Estimates, from a fitted model

# ML-estimated static dielectric constant ε_s; ML-estimated shear modulus [GPa]; ML-estimated Youngs modulus [GPa]; ML-estimated atomic volume [Å³]; ML-estimated E_g [eV]
I4_132 Ba3O12Te2Zn3, 13, 41, 110, 14.53, 3.63
Os0.85Ru0.15O2, 16, 110, 280, 10.66, 0.62
SmTiPO6, 18, 63, 160, 12.19, 3.54
CaGdAlB2O7, 11, 75, 190, 10.35, 6.72
Cmce F, 2.7, 3.3, 8, 15.27, 6.25
EuSO3, 10, 39, 100, 13.41, 2.74
Li3TmN6O18, 5.2, 12, 31, 11.89, 4.64
Sr2Ho0.9Tb0.1TaCe0.018O6.036, 25, 78, 200, 14.15, 4.60
La2Mg0.75Ni0.25SnO6, 21, 76, 190, 12.71, 3.68
FBr, 4.6, 6.0, 15, 21.9, 2.71
Cd2NiSi2O7, 9, 50, 130, 11.67, 4.09
C2/c Pr0.4Nd0.6TaO4, 20, 68, 170, 13.31, 4.56
ErOBr, 12, 27, 67, 20.0, 5.59
P63mc Al0.73B0.27N, 10, 140, 350, 9.35, 6.03
K2Ni2(SeO4)3, 6.7, 24, 60, 14.21, 3.64
NdHoO3, 23, 73, 190, 14.60, 5.35
Li2CaTiO4, 17, 65, 160, 10.46, 4.34
TiZn2I2O3, 10, 18, 47, 21.3, 2.62
Ca3MgSb2O9, 14, 80, 200, 12.01, 4.54
SrWRuO6, 18, 40, 110, 13.65, 0.91
CdH2, 13, 14, 38, 12.43, 3.41
P321 Ag2Ga2B2O7, 8, 33, 90, 11.73, 3.01
Zn4TePd3O12, 14, 56, 150, 11.08, 1.71
I3OV, 7.6, 8, 21, 30.7, 0.95